Source of all values: a machine-learned model estimating the named method's output, not calculations or measurements. Some random noise has been added.

The segregation energy (best interface site versus semiconductor bulk, negative values favour pile-up) obtained with surrogate r2SCAN for a substitutional Sn atom at the interface of TiPt3 on Si(001) (remark: an idealized interface) is -0.5 eV.
Note on the NbIr/Si(110) interface with one Ge atom in place of a host Si atom (remark: an idealized interface): best-site segregation energy with surrogate r2SCAN is 0.4 eV.
Here the binding energy (separated minus paired, all defects neutral) for the Zr_i defect directly beside Hf on the Ge sublattice in SiGe (F-43m) is given by surrogate HSE06 as 1.7 eV.
Density functional theory with surrogate HSE06 puts the sequential binding energy (energy with which the preformed neutral cluster holds one further neutral interstitial) for the Zn3V complex in silicon after capturing an extra Nb atom between lattice sites at 2.1 eV.
Q: What is the surrogate r2SCAN+rVV10 work of separation after relaxation for Cr(110) in contact with Ta2C(01-12) (anti-CdI2 structure) across an interface containing B at an areal density of 5.9 nm^-2 (remark: this method has passed no lab check, and failed one on pairs that react)? A: 4.80 J/m².
If surrogate r2SCAN is used for a single Be atom replacing Ge at the interface of Ge(110) with an overlayer of Hf (remark: an idealized interface), the resulting bulk-to-interface segregation energy is -1.43 eV.
For an interface holding S at a dose of 1.1e15 cm^-2 between Bi(0001) and NiSi(111) (MnP structure) (remark: this method has passed no lab check, and failed one on pairs that react), the relaxed work of separation (cost per unit area of detaching the film, with the impurity on the more favourable face) at the surrogate r2SCAN+rVV10 level of theory is 0.47 J/m2.
We consider Cl at an interstitial site at an interface site in the Ti3Pd5/Si(110) stack (remark: an idealized interface), for which the surrogate r2SCAN interfacial segregation energy is -3.07 eV.
We consider Nb at a site normally held by In adjacent to a single Bi atom replacing Ga in InGaZnO4, for which the surrogate HSE06 neutral complex binding energy is 1.28 eV.
System: the CuPd(110)/GeO2(110) (rutile structure) interface with 1.3e15 atoms/cm² of F (remark: not checked against measurements); functional: surrogate r2SCAN; work of separation (relaxed separated slabs minus the joined interface, per unit area, with the impurity on its preferred side): 0.6 J/m2.
Density functional theory with surrogate HSE06 puts the pair binding energy (energy of the isolated neutral defects minus that of the neutral pair) for the defect formed when a vacancy on the N sublattice captures the Pd interstitial in wurtzite GaN at 4.7 eV.
